| Compound | Symmetry | System | Functional | Remark | Result |
|---|---|---|---|---|---|
| SrCl2(111)/YSF(0001) heterojunction | - | - | ML-r²SCAN+rVV10 with HSE06 band edges | - | band offset VBM(SrCl2) − VBM(YSF) -1.23 eV |
| MnRe3C4 | P-62m | - | ML-r²SCAN | - | ωp 3.25 eV |
| C11H15N3O6S | P2_1 | substitutional B impurity at the C site, Δμ at the growth limit of lowest defect ΔHf | ML-r²SCAN with HSE06 band edges | further charges may be stable | E_form (EF at midgap) 2.39 eV |
| NaNbOCl4 | C2 | - | ML-r²SCAN+rVV10 | - | hole mass 3.6 m0 |
| FeB | R-3m | neutral B vacancy defect, at the B-rich extreme | ML-r²SCAN | - | defect formation energy 0.72 eV |
| InP/AlSb heterojunction (substrate: InP(001)) | - | - | ML-HSE06 + spin-orbit coupling | this method failed a lab check | band offset VBM(InP) − VBM(AlSb) -0.90 eV |
| LiF(100)/GaP(110) heterojunction | - | - | ML-r²SCAN+rVV10 with HSE06 band edges | - | band offset VBM(LiF) − VBM(GaP) -5.03 eV |
| FrRb2TaTe4 | I-42m | - | ML-r²SCAN+rVV10 | - | electron effective mass 0.85 m0 |